At the ML-r2SCAN+U level, a (10-11)-oriented surface of rhombohedral cadmium metastannate (CdSnO3) [R-3] shows a filled surface states above valence top of 0.42 eV.
At the ML-r2SCAN level, a (101)-oriented surface of orthorhombic NaMgSO4F [Pnma] shows a filled surface states above valence top of 0.52 eV.
According to ML-r2SCAN+rVV10, a (100)-oriented surface of monoclinic Sr2SiSe4 [P2_1/m] has a filled surface states above valence top of 0.16 eV.
According to ML-r2SCAN, a (010)-oriented surface of monoclinic barium magnesium arsenide (Ba2Mg2As3) [C2/m] has a filled surface states above valence top of 0.23 eV.